Estimated by a model fitted to DFT

1. 4H-SiC (P63mc), Bi_Si substitution paired with Ti in place of one Si atom: surrogate HSE06 binding energy associated with Bi_Si(+1) + Ti_Si(0) → Bi_Si–Ti_Si(+1) 0.08 eV